Surrogate-model predictions for real and hypothetical materials

compound, space group, theory, result
AcSbO₄, "P2₁/c, no. 14", ML-r2SCAN, electronic permittivity by r2SCAN 3.81
Ba₂AmTaO₆, "R-3, no. 148", ML-r2SCAN, electronic permittivity 5.02